Machine-learning estimates, not calculations

P63/mmc Tl(0001) on F-43m TiCoSb(110) was studied in ML-r2SCAN+rVV10 (remark: this method failed a lab check: work of separation), where its work of separation equals 1.35 J/m².
YSe(100)/WSi$_2$(001) was studied in ML-r2SCAN+rVV10, where its work of separation equals 1.92 J/m².
Im-3m Cs(100) on P4/mmm CuAu(101) was studied in ML-r2SCAN+rVV10, where its work of separation equals 0.87 J/m².
Ni$_3$Sn$_4$(20$\bar{1}$)/RbSmO$_2$(0001) was studied in ML-r2SCAN+rVV10 (remark: this method failed a lab check: work of separation), where its work of separation equals 0.52 J/m².
Within ML-r2SCAN+rVV10, Pnnm Bi2O2S(110) on P63/mmc WSe2(0001) is found to have a work of separation of 0.3 J/m².
Li(100)/LuIr$_2$(100) was studied in ML-r2SCAN+rVV10, where its work of separation equals 2.72 J/m².
Within ML-r2SCAN+rVV10, Mo$_2$N(101)/Na(110) is found to have a work of separation of 1.36 J/m².
TmNiSb(100)/KMgF$_3$(100) was studied in ML-r2SCAN+rVV10, where its work of separation equals 0.72 J/m².